{"formula": "AlGaP (Al fraction 0.125)/AlP grown on GaAs(001)", "xc": "ML-HSE06 with spin–orbit coupling", "predicted band gap E_g of the second layer [eV]": 1.87}
{"formula": "InAs/Hg0.5625Mg0.4375S0.8125Te0.1875 grown on InP(001)", "xc": "ML-HSE06 with spin–orbit coupling", "predicted band gap E_g of the second layer [eV]": 1.35}
{"formula": "In0.8125Ga0.1875As0.6875P0.3125/InAlAs (In fraction 0.5) grown on In0.25Ga0.75As(001)", "xc": "ML-HSE06 with spin–orbit coupling", "predicted band gap E_g of the second layer [eV]": 1.49}
{"formula": "GaAs/InAlAs (In fraction 0.5) grown on CdS0.6875Se0.3125(110)", "xc": "ML-HSE06 with spin–orbit coupling", "predicted band gap E_g of the second layer [eV]": 1.26}
{"formula": "InAsP (P fraction 0.625)/Al0.625Ga0.375As0.4375P0.5625 grown on ZnTe(001)", "xc": "ML-HSE06 with spin–orbit coupling", "predicted band gap E_g of the second layer [eV]": 0.82}
{"formula": "In0.8125Ga0.1875As0.375P0.625/Al0.0625Ga0.9375As0.1875P0.8125 grown on InP(001)", "xc": "ML-HSE06 with spin–orbit coupling", "predicted band gap E_g of the second layer [eV]": 0.84}
{"formula": "MgS0.8125Se0.1875/GaAs on ZnSe(001)", "xc": "ML-HSE06 with spin–orbit coupling", "predicted band gap E_g of the second layer [eV]": 1.29}
{"formula": "SiGe (Ge fraction 0.9375)/In0.1875Al0.8125As0.4375P0.5625 grown on GaP0.5625Sb0.4375(001)", "xc": "ML-HSE06 with spin–orbit coupling", "predicted band gap E_g of the second layer [eV]": 1.88}
{"formula": "In0.1875Al0.25Ga0.5625As/AlAs0.625P0.375 on GaAs(001)", "xc": "ML-HSE06 with spin–orbit coupling", "predicted band gap E_g of the second layer [eV]": 1.92}
{"formula": "AlN/In0.25Al0.75N on AlN(0001)", "xc": "ML-HSE06 with spin–orbit coupling", "predicted band gap E_g of the second layer [eV]": 3.34}
{"formula": "In0.6875Al0.3125As0.8125P0.1875/Al0.625Ga0.375As0.5Sb0.5 on GaAs(001)", "xc": "ML-HSE06 with spin–orbit coupling", "predicted band gap E_g of the second layer [eV]": 1.14}
{"formula": "ZnCdSe (Zn fraction 0.3125)/InAs grown on InP(001)", "xc": "ML-HSE06 with spin–orbit coupling", "predicted band gap E_g of the second layer [eV]": 0.346}
{"formula": "Si0.875Ge0.125/Si0.75Ge0.25 on Si(110)", "xc": "ML-HSE06 with spin–orbit coupling", "predicted band gap E_g of the second layer [eV]": 0.89}
{"formula": "In0.5Al0.5As0.875P0.125/AlAs grown on InP(001)", "xc": "ML-HSE06 with spin–orbit coupling", "predicted band gap E_g of the second layer [eV]": 1.65}
{"formula": "InAs/MgSe on In0.75Al0.25As(001)", "xc": "ML-HSE06 with spin–orbit coupling", "predicted band gap E_g of the second layer [eV]": 3.44}
{"formula": "AlAsP (P fraction 0.125)/In0.3125Al0.25Ga0.4375As grown on GaAs(110)", "xc": "ML-HSE06 with spin–orbit coupling", "predicted band gap E_g of the second layer [eV]": 1.32}